Neural-network predictions

Formula	Symmetry	Case	Functional	Result
Lu2Hf2O5Se2	Pm	-	ML-r²SCAN+rVV10	magnetic moment 0.00 μB per atom
Sr3Ca2Cr2N5	C2/m	-	ML-DFT (r2SCAN)	magnetisation 0.02 T
cesium silver nitride CsAgN3	I4/mcm	-	ML-DFT (r2SCAN)	hole mass (in the ab plane) 1.7 m_e
Gd2SiO5	C2/c	(10-1) surface	ML-DFT (r2SCAN)	filled surface states above valence top 0.29 eV